ML estimates for possibly hypothetical materials (not calculations):

- Y3Sn7 in Cmmm: ML-DFT-r2SCAN elastic tensor component C11 107 GPa
- Zn2BiC in I-42d: ML-r²SCAN+rVV10 elastic tensor component C11 114 GPa
- CsBe3P3Se10 in P1: ML-r²SCAN+rVV10 elastic tensor component C11 51 GPa
- AgZn2GaTe4 in I-42m: ML-DFT-r2SCAN elastic tensor component C11 67 GPa